Estimated by a model fitted to DFT

compound	method	remark	work of separation [J/m²]
monoclinic Pt3Si (10-1)/monoclinic Gd3BiO3 (100) interface	ML-estimated r2SCAN+rVV10	this method failed a lab check: work of separation	2.17
cubic Bi2Ir2O7 (100)/tetragonal CuAu (001) interface	ML-estimated r2SCAN+rVV10	-	1.95
W (110) [Im-3m]/cubic LuS (100) interface	ML-estimated r2SCAN+rVV10	-	2.33
La(001) on CeO2(110) (fluorite structure)	ML-estimated r2SCAN+rVV10	this method failed a lab check: a work of adhesion's change between two substrates	2.33
hexagonal BaAg5 (0001)/trigonal Co2AlSi2 (0001) interface	ML-estimated r2SCAN+rVV10	-	2
Pm-3m HfRu(111) on Pm-3m BaNbO3(111)	ML-estimated r2SCAN+rVV10	-	3.19
orthorhombic Pd2B (010)/orthorhombic Sr2Ta2O7 (010) interface	ML-estimated r2SCAN+rVV10	this method failed a lab check: work of separation	0.84
orthorhombic ZrSi2 (021)/cubic CoSi2 (110) interface	ML-estimated r2SCAN+rVV10	-	2.93
P63/mmc V2AlC(0001) on I4/mcm Ir3Si(001)	ML-estimated r2SCAN+rVV10	-	6.47
orthorhombic V2MoO8 (010)/cubic ZnSe (110) interface	ML-estimated r2SCAN+rVV10	-	0.71
Fm-3m Au(111) on R-3 MgTiO3(0001)	ML-estimated r2SCAN+rVV10	this method failed a lab check: work of separation	0.81
Fm-3m Ag(100) on I41md NbP(101)	ML-estimated r2SCAN+rVV10	-	2.24
cubic Cu (100)/monoclinic Ag2SiS3 (001) interface	ML-estimated r2SCAN+rVV10	this method failed a lab check: work of separation	1.28
P4/mbm Nb3Si2(100) on Fd-3m HfMo2(100)	ML-estimated r2SCAN+rVV10	-	4.79
cubic HfRu (111)/tetragonal Sm2O2Te (101) interface	ML-estimated r2SCAN+rVV10	this method failed a lab check: work of separation	2.03
trigonal Nd2O3 (0001)/orthorhombic Al4CO4 (110) interface	ML-estimated r2SCAN+rVV10	-	1.51
hexagonal YB2 (11-20)/tetragonal CaWO4 (001) interface	ML-estimated r2SCAN+rVV10	this method failed a lab check: work of separation	1.32
hexagonal NdGa2 (0001)/orthorhombic TiGe2 (010) interface	ML-estimated r2SCAN+rVV10	-	2.42
orthorhombic Ru2Si (010)/cubic BN (110) interface	ML-estimated r2SCAN+rVV10	this method failed a lab check: work of separation	2.06
cubic MgAu (110)/orthorhombic Si2N2O (010) interface	ML-estimated r2SCAN+rVV10	this method failed a lab check: work of separation	1.79
cubic Co (111)/hexagonal BaTiSi3O9 (0001) interface	ML-estimated r2SCAN+rVV10	this method failed a lab check: work of separation	1.62
cubic LaPt2 (110)/tetragonal ZnGeP2 (110) interface	ML-estimated r2SCAN+rVV10	this method failed a lab check: work of separation	2.28
Im-3m Mo(110) on Cmcm CaPtO3(010)	ML-estimated r2SCAN+rVV10	this method failed a lab check: work of separation	2.34
cubic Tl2PtCl6 (110)/tetragonal SnO2 (110) interface	ML-estimated r2SCAN+rVV10	-	0.47